Neural-network predictions (not simulated directly)

Compound	Symmetry	Functional	Remark	Predicted energy band gap [eV]
BaPm2Mg4Pd2F24	P3	ML-HSE	4f levels left out	4.5
In2TeSe2	R3m	ML-HSE	-	1.0
NiGe3Se5	P1	ML-DD-r²SCANH with spin-orbit coupling	-	0.9
LaTi2ZnNO5	P-1	ML-HSE	-	3.5
Ca9V16ZnO39	C2/c	ML-HSE	-	2.1
B2Si5O11	P-1	ML-HSE	-	5.4
Ra2CuTeO6	I4/mmm	ML-HSE	-	2.9
Bi2Rh5P	Pbam	ML-HSE	-	0.0